Ba2 H4 Pt1 (No. 139) by ML-r²SCAN → absolute infrared intensity of the most intense band 3700 km/mol
Ni6 S8 Si1 W1 (No. 216) by ML-r²SCAN → Poisson's ratio (μ) 0.324
As1 Fr1 O5 Ti1 (No. 33) by ML-r²SCAN → energy separation between the two lowest conduction bands 0.01 eV
(100)-oriented O13 Se2 Si2 V2 surface (No. 4) by ML-r²SCAN → predicted surface bandgap E$_g$ 2.41 eV
Na1 O5 P1 Sn1 (No. 33) by ML-r2SCAN shifted to the HSE06 gap → birefringence Δn at long wavelengths 0.0160
NaMn3(HPO4)2(PO4) (C2/c) by ML-r2SCAN+U → largest sphere-integrated spin magnetisation 4.28 μ_B
I1 Na1 O6 Pt1 (No. 163) by ML-r²SCAN → in-plane (ab) electron effective mass 1.84 m0
Be1 Cu2 Mn14 Pd8 W7 (No. 5) by ML-r²SCAN → SOC-corrected cohesive energy 4.55 eV per atom
Bi1 Gd1 O3 (No. 161), T/K = 300 by ML-r²SCAN → median phonon mean free path for heat conduction 26.8 nm
Ag1 Pd4 Rh3 (No. 123) by ML-r²SCAN → Debye temperature (Θ$_D$) 334 K
InSnF3 (Cmcm) by ML-r²SCAN → energy offset between the first and second valence bands 0.641 eV
non-crystalline CoMoB (atomic ratio Co:Mo:B = 47:20:33) by ML-r²SCAN (remark: a learned potential made the glass) → mean coordination number 11.7